non-crystalline niobium aluminum oxide (Nb0.79Al0.21O2.29) / ML-r2SCAN (remark: a learned potential made the glass) / ε_s 18.5
non-crystalline hafnium aluminum lanthanum oxide (Hf0.59Al0.25La0.16O1.795) / ML-r2SCAN (remark: a learned potential made the glass) / ε_s 17.8
non-crystalline titanium niobium barium zinc oxide (Ti0.43Nb0.21Ba0.21Zn0.15O1.745) / ML-r2SCAN (remark: a learned potential made the glass) / ε_s 20.7
non-crystalline strontium titanium hafnium silicon oxide (Sr0.44Ti0.23Hf0.23Si0.1O1.56) / ML-r2SCAN (remark: a learned potential made the glass) / ε_s 14.4
non-crystalline Si-Ge-Te-In (25 at.% Ge, 20 at.% Te and 13 at.% In, balance Si) / ML-r2SCAN (remark: a learned potential made the glass) / ε_s 22.0
non-crystalline SiAlBON (25.6 at.% Si, 6.7 at.% Al, 4.8 at.% B, 51.5 at.% O and 11.3 at.% N) / ML-r2SCAN (remark: a learned potential made the glass) / ε_s 4.93
non-crystalline silicon aluminum phosphorus oxide (Si0.47Al0.39P0.14O1.875) / ML-r2SCAN (remark: a learned potential made the glass) / ε_s 4.80
non-crystalline tantalum hafnium niobium oxide (Ta0.54Hf0.25Nb0.21O2.375) / ML-r2SCAN (remark: a learned potential made the glass) / ε_s 18.7